Surrogate-model predictions

{"compound": "C-type Sc2O3", "system": "Va_{Sc}-Cl_{i} associate", "method": "ML-estimated HSE06", "binding energy of the complex (isolated defects minus complex) for Fermi level at the conduction band minimum [eV]": 0.19}
{"compound": "baddeleyite (ZrO2)", "system": "C_{Zr}-N_{O} associate", "method": "ML-predicted HSE06", "remark": "shallow levels aren't counted", "(-/3-) transition level above the valence band [eV]": 4.43}